Approximate values from a learned model (not first-principles results)

[ML-r2SCAN] Pd2CuHg (No. 129): elastic constant (C11) = 185 GPa
[ML-r2SCAN+U] ZrNiO3 (No. 167): elastic constant (C11) = 336 GPa
[ML-r2SCAN+U and HSE06] GaTaMoO6 (P42nm): elastic constant (C11) = 303 GPa
[ML-r2SCAN] Ba4Cr4Ni3Sn9 (No. 62): elastic constant (C11) = 99 GPa
[ML-r2SCAN] TiAl5 (No. 216): elastic constant (C11) = 165 GPa
[ML-r2SCAN] Pd3RhCu4 (No. 123): elastic constant (C11) = 236 GPa
[ML-r2SCAN] N4BaMg3 (No. 47): elastic constant (C11) = 159 GPa
[ML-r2SCAN] Sc4Rh2PtGa (No. 166): elastic constant (C11) = 197 GPa